* Ir(111)/In2O3(11−20) (corundum structure) interface: ML-r2SCAN+rVV10 with HSE06 band edges Schottky barrier to the conduction band -0.07 eV
* tetragonal XeF2(101)/orthorhombic BiNbO4(010) interface: ML-r2SCAN+rVV10 (remark: this method failed a lab check) work of separation W_sep 0.29 J m⁻²
* (11-1) Cs2Mo3As3O18 surface (C2/c): ML-r2SCAN+U ionization energy 6.94 eV
* (010) Sr3Fe2Cu2As4 surface (P2/c): ML-r²SCAN WF 3.14 eV